{"compound": "AgLiNa2S2", "space_group": "Ibam, #72", "method": "ML-r²SCAN+rVV10", "valence-band density-of-states effective mass [m_e]": 1.39}
{"compound": "NaCs4H3F2", "space_group": "Immm, #71", "method": "ML-r²SCAN+rVV10", "valence-band density-of-states effective mass [m_e]": 3.10}
{"compound": "C17H10ClSb3O2", "space_group": "P-1", "method": "ML-r²SCAN+rVV10", "valence-band density-of-states effective mass [m_e]": 5.2}
{"compound": "ordered K0.375Li2.625GaH6", "space_group": "P21/c, #14", "method": "ML-r2SCAN", "valence-band density-of-states effective mass [m_e]": 3.73}